Y3Zn3In2 [Cmcm] was studied in ML-r2SCAN meta-GGA, where its shear elastic modulus equals 42.9 GPa.
Co2AlCr3S8 [R-3m] was studied in ML-r2SCAN meta-GGA, where its effective hole mass equals 1.87 m₀.
Within ML-r2SCAN meta-GGA, a TiOs/AlGaAs2(110) stack is found to have an interfacial energy per unit area (γ_int) of 1.25 J/m².
Within ML-r2SCAN+rVV10 with HSE06 band edges, K(110) on Sr-ended SrHfO3(101) (orthorhombic perovskite structure) is found to have a Schottky barrier to the conduction band of 1.82 eV.
Within ML-r2SCAN+rVV10 on a learned potential's paths, Na vacancy diffusion in Rb2NaBi [P6_3/mmc] (ion charge: 3, path: the easiest) is found to have a migration barrier of 0.55 eV.
Al migration by the vacancy mechanism in Ti2Al [Cmcm] (path: the easiest) was studied in ML-r2SCAN on a learned potential's paths, where its migration barrier equals 0.97 eV.
Within ML-r2SCAN with HSE06 band edges, a S-on-Sn antisite (S(Sn)) in In2SnS4 [C2/m] (in the growth that favours it most) (remark: further charges may be stable) is found to have a defect formation energy E^f for a mid-gap Fermi level of 1.22 eV.
Within ML-r2SCAN meta-GGA, the (10-10) surface of SnP2O6 [R-3] (from the bulk band edges) is found to have an ionization energy of 7.50 eV.
TiMnFe2O6 [C2/c] was studied in ML-r2SCAN+U, where its shear elastic modulus equals 56 GPa.
Ca2Al4At2O15 [P2_1/c] was studied in ML-r2SCAN meta-GGA, where its isotropic average of the lattice thermal conductivity tensor at 300 K without isotopic disorder (phonon Boltzmann equation, r2SCAN meta-GGA) equals 5.2 W m-1 K-1.
NiCrSe4 [C2/m] was studied in ML-r2SCAN+rVV10, where its formation energy per atom equals -0.47 eV atom⁻¹.
Within ML-r2SCAN meta-GGA, Sc4Pd2O [I4/mmm] is found to have an average linear thermal expansion coefficient at 300 K of 12.1 ×10⁻⁶ K⁻¹.
Within ML-r2SCAN+rVV10, the Ta2NiS6 bilayer (remark: this method failed a lab check) is found to have a separation energy per unit area of 0.328 J/m².
Within ML-r2SCAN meta-GGA, BaMg2TiZn2 [Pm-3m] is found to have a K0 of 43.7 GPa.
K7Na6Zr2P3O20 [P2_1/c] was studied in ML-r2SCAN meta-GGA, where its effective hole mass equals 15.2 m₀.
Within ML-r2SCAN+rVV10, R-3m KPrTe2(10-14) on P3221 SiO2(10-10) (remark: this method failed a lab check) is found to have a work of separation per unit area of 1.21 J/m².